Values estimated by a neural network for known or invented materials.

Task: estimate the ML-r2SCAN result for crystalline MoNbC2 on amorphous HfSiO4 (remark: a learned potential made the glass).
Answer: rigid work of separation 0.9 J/m²

Q: What does ML-r2SCAN give for Al2O3 covered by Cr3Al, interfacial oxygen 2 nm⁻² (remark: a learned potential made the glass)?
A: The rigid work of separation is 2.0 J/m².

Task: estimate the ML-r2SCAN result for ZrO2 covered by NbAl (remark: a learned potential made the glass).
Answer: rigid work of separation 2.3 J/m²

Q: What does ML-r2SCAN give for ZrO2 covered by crystalline NbAlN2 (remark: a learned potential made the glass)?
A: The rigid work of separation is 3.1 J/m².

Q: What does ML-r2SCAN give for FeTi on amorphous ZrO2 with 2 O/nm² between them (remark: a learned potential made the glass)?
A: The rigid work of separation is 4.1 J/m².

Task: estimate the ML-r2SCAN result for ZrO2 covered by AgNb (remark: a learned potential made the glass).
Answer: rigid work of separation 0.9 J/m²

Task: estimate the ML-r2SCAN result for crystalline Mo3Zn on amorphous ZrO2 with 7 O/nm² between them (remark: a learned potential made the glass).
Answer: rigid work of separation 2.6 J/m²

Task: estimate the ML-r2SCAN result for HfO2 covered by Pt3Mn (remark: a learned potential made the glass).
Answer: rigid work of separation 1.7 J/m²

Q: What does ML-r2SCAN give for Al2O3 covered by Pd3Ni (remark: a learned potential made the glass)?
A: The rigid work of separation is 1.2 J/m².

Q: What does ML-r2SCAN give for SiO2 covered by largely disordered BeMo (remark: a learned potential made the glass)?
A: The rigid work of separation is 2.1 J/m².

Task: estimate the ML-r2SCAN result for HfSiO4 covered by Tl (remark: a learned potential made the glass).
Answer: rigid work of separation 0.2 J/m²

Task: estimate the ML-r2SCAN result for HfSiO4 covered by crystalline Ti3ZrN4 (remark: a learned potential made the glass).
Answer: rigid work of separation 1.1 J/m²

Task: estimate the ML-r2SCAN result for Al2O3 covered by HfNi (remark: a learned potential made the glass).
Answer: rigid work of separation 3.1 J/m²

Task: estimate the ML-r2SCAN result for Al2O3 covered by Mo3Ru (remark: a learned potential made the glass).
Answer: rigid work of separation 2.3 J/m²

Q: What does ML-r2SCAN give for HfO2 covered by crystalline Co (remark: a learned potential made the glass)?
A: The rigid work of separation is 1.7 J/m².

Task: estimate the ML-r2SCAN result for HfO2 covered by YSn (remark: a learned potential made the glass).
Answer: rigid work of separation 2.5 J/m²

Task: estimate the ML-r2SCAN result for HfSiO4 covered by crystalline Zr3WN4 (remark: a learned potential made the glass).
Answer: rigid work of separation 0.9 J/m²

Q: What does ML-r2SCAN give for HfO2 covered by Ni3Tc (remark: a learned potential made the glass)?
A: The rigid work of separation is 2.0 J/m².

Q: What does ML-r2SCAN give for HfO2 covered by Ir3Sb (remark: a learned potential made the glass)?
A: The rigid work of separation is 0.6 J/m².

Q: What does ML-r2SCAN give for HfSiO4 covered by crystalline Pt3Ni (remark: a learned potential made the glass)?
A: The rigid work of separation is 0.8 J/m².

Task: estimate the ML-r2SCAN result for HfO2 covered by TaNi (remark: a learned potential made the glass).
Answer: rigid work of separation 3.0 J/m²

Task: estimate the ML-r2SCAN result for crystalline Ag3Pt on amorphous Al2O3 (remark: a learned potential made the glass).
Answer: rigid work of separation 0.7 J/m²

Task: estimate the ML-r2SCAN result for Al2O3 covered by NbLu (remark: a learned potential made the glass).
Answer: rigid work of separation 3.6 J/m²

Q: What does ML-r2SCAN give for Al2O3 covered by Lu3Si (remark: a learned potential made the glass)?
A: The rigid work of separation is 3.8 J/m².

Task: estimate the ML-r2SCAN result for largely disordered Y3Hf on amorphous Al2O3 with 4.5 O/nm² between them (remark: a learned potential made the glass).
Answer: rigid work of separation 3.8 J/m²

Task: estimate the ML-r2SCAN result for ZrO2 covered by ScV (remark: a learned potential made the glass).
Answer: rigid work of separation 4.6 J/m²

Task: estimate the ML-r2SCAN result for SiO2 covered by Ru3Hf (remark: a learned potential made the glass).
Answer: rigid work of separation 1.6 J/m²

Q: What does ML-r2SCAN give for SiO2 covered by RuTi (remark: a learned potential made the glass)?
A: The rigid work of separation is 2.3 J/m².

Task: estimate the ML-r2SCAN result for ZrO2 covered by largely disordered YAs, interfacial oxygen 2 nm⁻² (remark: a learned potential made the glass).
Answer: rigid work of separation 3.5 J/m²

Q: What does ML-r2SCAN give for crystalline Y on amorphous Al2O3 with 7 O/nm² between them (remark: a learned potential made the glass)?
A: The rigid work of separation is 3.2 J/m².

Q: What does ML-r2SCAN give for ZrO2 covered by crystalline Mo3ZrC4 (remark: a learned potential made the glass)?
A: The rigid work of separation is 1.8 J/m².

Task: estimate the ML-r2SCAN result for Al2O3 covered by crystalline Ti3Tl (remark: a learned potential made the glass).
Answer: rigid work of separation 3.0 J/m²